Estimates, from a fitted model

Columns: ML-estimated band gap energy [eV]; ML-estimated volume per atom [Å³]; ML-estimated highest phonon frequency [cm⁻¹]; ML-estimated Debye temperature Θ_D [K]; ML-estimated Young's modulus [GPa]
F-43m Ca12Ni17O29: 3.5 10.89 550 568 198
Ba₂NiSO₆: 3.9 13.95 1056 357 102
CsGdHgTe₃: 1.8 37.0 177 126 29.5
Sm0.0357Co0.8563Al5.503Se7.605: 2.1 23.4 434 271 59
Cs2GeTeO6: 4.2 17.98 831 263 58
Cs₂AgBiBr₃.₁I₂.₉: 2.1 39.5 169 125 21.8
Li₂Mg₃Se₃S: 3.8 21.8 380 320 59
RbPr₂Ag₃Se₅: 1.7 26.5 197 197 55
Rb₃TlBr₆ (#14): 2.4 38.2 170 113 13.8
AlTa4S8: 0.34 18.52 490 305 129
MoO₀.₆S₁.₄: 1.8 16.43 664 334 112
C2/c Na4Be3O5: 4.9 10.90 1002 612 105
Na₂Si₂ZnS₆: 3.7 22.2 594 280 38.4
ZnAl₄P₄Se: 2.4 20.9 464 434 113
YAs₂BiO₈: 3.8 13.16 868 391 132
Rb₂CuI₀.₃₄Sb₀.₆₆Br₆: 1.3 33.4 220 126 17.0
Sr₂CdMoO₆: 2.7 13.57 805 378 129
BeS₀.₉₉As₀.₀₁: 4.2 14.46 588 692 160
Li₀.₉₂Cu₀.₀₈Se: 1.6 20.1 379 249 36.2
Rb₀.₉K₀.₁Br: 6.9 40.6 109 138 16.7
SrLa₂CaO₅: 5.1 15.99 602 397 140
Ba₂Lu₃Mn₄P₇: 0.48 21.3 339 296 102
Tb2SO6: 6.5 12.23 1117 400 128
Cmc21 Sr2Be0.9Zn0.1AsP: 1.5 24.5 594 311 80